ML-r2SCAN predicts that ordered CsScCd₀.₅Hg₀.₅F₆ (P1̄) has an estimated electronic band gap of 4.09 eV. ML-r2SCAN gives the Zr-Co-Pd compound Zr₇Co₂Pd₂ (Imm2) an average linear thermal expansivity at T = 300 K of 9.0 10⁻⁶/K. ML-r2SCAN+rVV10 with HSE06 band edges predicts that a tetragonal BaTiO₃ (100)/monoclinic SrAl₄O₇ (110) heterostructure, lattice match 2 has a valence-band offset (BaTiO₃ minus SrAl₄O₇) of 0.34 eV. ML-r2SCAN+rVV10 with HSE06 band edges predicts that hexagonal TaSi₂ (0001) deposited on tetragonal CuInTe₂ (001), lattice match 2 (remark: this method failed a lab check) has an n-SBH of 0.63 eV. ML-r2SCAN with HSE06 band edges predicts that ZrNi₂Ga on a H-terminated diamond (111) substrate (remark: this method failed a lab check) has an n-SBH of 4.58 eV. ML-HSE06 on a learned potential's paths gives Ba diffusion via vacancies in BaNi₂S₃ (barium nickel sulfide) (P4₁2₁2) (ion charge: 1, path: the easiest) a migration barrier of 1.03 eV. ML-r2SCAN gives a (123̄5)-oriented surface of CaNiPt₃O₈ (calcium nickel platinum oxide) (R3̄m) a VBM depth below vacuum of 5.38 eV. ML-r2SCAN+rVV10 with HSE06 band edges gives tetragonal YSi₂ (001) deposited on rhombohedral Sb₂Te₃ (0001) (remark: this method failed a lab check) an n-SBH of -0.15 eV. ML-r2SCAN gives largely disordered NiSc in contact with amorphous HfO₂ (remark: a learned potential made the glass; this method failed a lab check) a gate electrode EWF of 3.50 eV. ML-r2SCAN predicts that a (001)-oriented surface of Mo₄Si (molybdenum silicide) (I4/m) has a WF of 4.41 eV. ML-PBEsol+SOC gives the Ti-V-Mo-Al compound TiVMoAl (F4̄3m) a ρ(300 K) of 69 uOhm cm. ML-r2SCAN with HSE06's shift gives glassy Si₀.₅B₀.₁₉P₀.₁₉Al₀.₁₂O₁.₉₄ (remark: a learned potential made the glass; this method failed a lab check) an estimated Tauc-plot optical bandgap of 7.66 eV. ML-r2SCAN+rVV10 predicts that Tl₂MnZr₂Se₆ (thallium manganese zirconium selenide) (C2/m) (remark: without LO-TO splitting) has a highest phonon wavenumber at q = 0 (without LO–TO splitting) of 228 cm^-1. ML-RPBE predicts that a (011̄2)-oriented surface of Ca-Ni compound Ca₂Ni₇ (R3̄m) has a RPBE adsorption energy of N of -0.69 eV. ML-r2SCAN+rVV10 gives hexagonal Pt₂Ge (101̄0) grown on orthorhombic Si₂N₂O (110) (remark: this method failed a lab check) a separation work of 1.96 J/m2. ML-r2SCAN gives RbAlAs2S5 (P1) a r2SCAN electronic dielectric constant of 4.97. an ML model of a dielectric-dependent hybrid+SOC predicts that LaYO3/BiLuO3 on Ba0.5Sr0.5ZrO3(001) (remark: this method failed a lab check) has a valence-band offset (LaYO₃ minus BiLuO₃) of -0.90 eV. ML-r2SCAN gives glassy silicon titanium strontium oxynitride (Si₀.₆₂Ti₀.₂₇Sr₀.₁₁O₁.₁₅N₀.₄₉₃) (remark: a learned potential made the glass) an energy of formation per atom of -2.40 eV atom⁻¹. ML-r2SCAN+rVV10 predicts that glassy Ti₀.₆₁W₀.₃₉O₂.₃₉ (remark: a learned potential made the glass) has a Young's modulus of elasticity of 68 GPa. ML-r2SCAN gives Ti₃Pd₅ on a GaN (0001̄) substrate a γ_int of 0.83 J/m2. ML-r2SCAN+rVV10 with HSE06 band edges predicts that CoSi₂ (110)/1L-α-In₂Se₃ (tetrahedral In down) (remark: this method failed a lab check) has an n-SBH of 0.42 eV. ML-r2SCAN predicts that NaAcTiO₄ (sodium actinium titanium oxide) (P4/nmm) has an effective hole mass of 3.5 mₑ. ML-r2SCAN with HSE06 band edges gives Ge-site Al in Hf₃GeO₈ (I4̄2m) (remark: further charges may be stable) an acceptor ionization energy (0/-1) of 0.96 eV. ML-r2SCAN gives TaNbAuC (tantalum niobium gold carbide) (R3m) a free-carrier plasma frequency of 4.94 eV. ML-r2SCAN predicts that NaRaAl(LaO₃)₂ (R3̄) has an average electron effective mass of 1.38 mₑ. ML-r2SCAN gives Tm₂FeGe₂ (thulium iron germanide) (C2/m) a shear modulus of 61 GPa. ML-r2SCAN predicts that glassy Zn₀.₄₆Sn₀.₂₅Al₀.₂Ga₀.₀₉O₁.₄ (remark: a learned potential made the glass) has a static relative permittivity εr of 12.7. ML-PBEsol gives a (101)-oriented surface of Co-Ni compound Co₂Ni (Pnma) a surface formation energy of 2.74 J/m2. ML-r2SCAN gives glassy Zr₀.₉₁Al₀.₀₆La₀.₀₃O₁.₉₆ (remark: a learned potential made the glass) a static relative permittivity εr of 23.4. ML-r2SCAN, quasi-harmonic to first order gives RaSrPo₂ (R3̄m) a r2SCAN-calculated average linear thermal expansivity at T = 300 K of 15.5 10⁻⁶/K. ML-r2SCAN+rVV10 predicts that Na₆CdBr₂Cl₆ (P3̄1m) has a bulk modulus B of 26.5 GPa. ML-r2SCAN with HSE06's shift predicts that glassy Al₀.₉₂Zr₀.₀₅Si₀.₀₃O₁.₅₄ (remark: a learned potential made the glass; this method failed a lab check) has an estimated Tauc-plot optical bandgap of 5.73 eV.